A fitted model's guesses

When the (10-11) surface of tin sulfide Sn4S (R-3, No. 148) is calculated with ML-r2SCAN meta-GGA, the surface energy σ is 0.42 J/m^2.
We ran ML-r2SCAN meta-GGA on the Al-Zn compound Al3Zn2 (P4/mmm, No. 123) and found that its plasma frequency ωp is 9.80 eV.
When the (0001) surface of iron selenide Fe5Se3 (P6_3/mcm, No. 193) is calculated with an ML model of the study of adsorption in HSE06 (starting from r2SCAN's structures), the HSE06 adsorption energy of CO is -0.87 eV.
When the gadolinium cobalt telluride Gd6CoTe2 (P-62m, No. 189) is calculated with ML-r2SCAN+rVV10, the formation enthalpy is -0.76 eV atom⁻¹.
When amorphous B0.5Ga0.5O0.91N0.39 on 4H-SiC is calculated with ML-r2SCAN with hybrid band edges (remark: a learned potential made the glass; this method failed a lab check), the conduction band discontinuity (barrier for electrons) is 0.66 eV.
We ran ML-r2SCAN meta-GGA on the Pt-Co-In compound Pt2CoIn8 (P4/mmm, No. 123) and found that its formation enthalpy is -0.27 eV atom⁻¹.
When HgAl(OH)2F3 (P-1, No. 2) (at 300 K) is calculated with ML-r2SCAN+rVV10, the isotopically pure lattice thermal conductivity is 3.4 W m-1 K-1.
We ran ML-r2SCAN meta-GGA on scandium arsenide on top of In2AsP(001) and found that its interfacial energy per unit area (γ_int) is 0.72 J/m^2.